Estimated by a model fitted to DFT

{"compound": "BeO", "space_group": "P63mc", "system": "P migration by the interstitial mechanism, wurtzite, charge -1", "method": "ML-r2SCAN meta-GGA", "migration barrier [eV]": 1.5}
{"compound": "bixbyite indium oxide", "system": "Cd atom occupying an In lattice site adjacent to a Ga atom occupying an In lattice site", "method": "ML-HSE06 hybrid DFT", "binding energy for Fermi level at the conduction band minimum (> 0 is attractive) [eV]": 0.05}
{"compound": "TiO2", "space_group": "P42/mnm", "system": "Se migration by the interstitial mechanism, rutile, charge 0", "method": "surrogate HSE06 hybrid DFT", "migration barrier [eV]": 1.1}
{"compound": "molybdenite (molybdenum disulfide)", "space_group": "P6₃/mmc, No. 194", "system": "As atom occupying a S lattice site adjacent to Li at an interstitial site", "method": "ML-estimated HSE06 hybrid DFT", "binding energy for As(S)⁻ + Liᵢ⁺ -> (As(S)-Liᵢ)⁰ (> 0 is attractive) [eV]": 0.54}
{"compound": "bixbyite yttrium oxide", "system": "Mo atom occupying an Y lattice site adjacent to a Zr atom occupying an Y lattice site", "method": "ML-estimated HSE06 hybrid DFT", "remark": "shallow levels aren't counted", "(−/0) level relative to the valence band maximum [eV]": 5.03}
{"compound": "h-boron nitride", "space_group": "P6₃/mmc, No. 194", "system": "F atom occupying a N lattice site adjacent to a Mn atom occupying a B lattice site", "method": "surrogate HSE06 hybrid DFT", "binding energy for neutral pair from neutral constituents (> 0 is attractive) [eV]": 3.63}
{"compound": "α-quartz silica", "system": "Re atom occupying a Si lattice site adjacent to a Re atom occupying a Si lattice site", "method": "estimated HSE06 hybrid DFT", "binding energy for Fermi level at the valence band maximum (> 0 is attractive) [eV]": -4.14}
{"compound": "hafnon (hafnium silicate)", "system": "Ba atom occupying a Si lattice site adjacent to a Ge atom occupying a Si lattice site", "method": "ML-predicted HSE06 hybrid DFT", "binding energy for Fermi level in the middle of the gap (> 0 is attractive) [eV]": 0.06}
{"compound": "gallium arsenide", "system": "diffusion of interstitial Si, charge state -2", "method": "ML-predicted r2SCAN meta-GGA", "migration barrier [eV]": 0.93}
{"compound": "Ge", "space_group": "Fd-3m", "system": "Au migration by the interstitial mechanism, diamond-cubic, charge +1", "method": "estimated HSE06 hybrid DFT", "migration barrier [eV]": 0.27}
{"compound": "silicon", "system": "F at an interstitial site adjacent to Ni at an interstitial site", "method": "ML-predicted HSE06 hybrid DFT", "binding energy for neutral pair from neutral constituents (> 0 is attractive) [eV]": 0.21}
{"compound": "4H-silicon carbide", "system": "vacancy-assisted diffusion of substitutional Ru on Si sites, charge state +1", "method": "surrogate HSE06 hybrid DFT", "migration barrier [eV]": 5.52}
{"compound": "bulk 2H-tungsten diselenide", "system": "diffusion of interstitial P, charge state +1", "method": "ML-estimated r2SCAN meta-GGA", "migration barrier [eV]": 1.08}
{"compound": "rutile germanium dioxide", "system": "Si atom occupying a Ge lattice site adjacent to K at an interstitial site", "method": "ML-predicted HSE06 hybrid DFT", "binding energy for Si(Ge)⁰ + Kᵢ⁺ -> (Si(Ge)-Kᵢ)⁺ (> 0 is attractive) [eV]": 0.13}
{"compound": "θ-alumina", "system": "Ca atom occupying an Al lattice site adjacent to a Lu atom occupying an Al lattice site", "method": "estimated HSE06 hybrid DFT", "remark": "shallow levels aren't counted", "(0/+) level relative to the valence band maximum [eV]": 0.48}
{"compound": "CuAu-type InGaAs₂", "system": "Al atom occupying an In lattice site adjacent to a Te atom occupying an As lattice site, an ordered alloy", "method": "estimated HSE06 hybrid DFT", "binding energy for Fermi level at the valence band maximum (> 0 is attractive) [eV]": -0.04}
{"compound": "monoclinic hafnium oxide", "space_group": "P2₁/c, No. 14", "system": "Ca atom occupying a Hf lattice site adjacent to a Li atom occupying a Hf lattice site", "method": "ML-HSE06 hybrid DFT", "remark": "shallow levels aren't counted", "(3−/2−) level relative to the valence band maximum [eV]": 1.68}
{"compound": "zinc-blende InP", "space_group": "F-43m", "system": "interstitial Cl next to interstitial In", "method": "estimated HSE06 hybrid DFT", "binding energy for neutral pair from neutral constituents (> 0 is attractive) [eV]": 1.38}
{"compound": "monoclinic ZrO2", "space_group": "P21/c", "system": "Ta on Zr's site next to Zn on Zr's site", "method": "estimated HSE06 hybrid DFT", "binding energy for Ta(Zr)⁺ + Zn(Zr)⁰ -> (Ta(Zr)-Zn(Zr))⁺ (> 0 is attractive) [eV]": 0.21}
{"compound": "aluminum nitride", "system": "Ag atom occupying an Al lattice site adjacent to a Li atom occupying an Al lattice site", "method": "estimated HSE06 hybrid DFT", "remark": "shallow levels aren't counted", "(−/0) level relative to the valence band maximum [eV]": 1.33}
{"compound": "orthorhombic nickel monosilicide", "system": "vacancy-assisted diffusion of substitutional Se on Ni sites", "method": "ML-r2SCAN meta-GGA", "migration barrier [eV]": 2.39}
{"compound": "beta-silicon nitride", "space_group": "P6₃/m, No. 176", "system": "P atom occupying a N lattice site adjacent to a Sr atom occupying a Si lattice site", "method": "estimated HSE06 hybrid DFT", "remark": "shallow levels aren't counted", "(+/2+) level relative to the valence band maximum [eV]": 1.1}
{"compound": "diamond (carbon)", "system": "substitutional Bi adjacent to substitutional Si", "method": "ML-predicted HSE06 hybrid DFT", "remark": "shallow levels aren't counted", "(0/+) level relative to the valence band maximum [eV]": 3.25}
{"compound": "gallium nitride", "system": "vacancy on the N sublattice adjacent to Li at an interstitial site", "method": "surrogate HSE06 hybrid DFT", "binding energy for V(N)⁺ + Liᵢ⁺ -> (V(N)-Liᵢ)²⁺ (> 0 is attractive) [eV]": -0.19}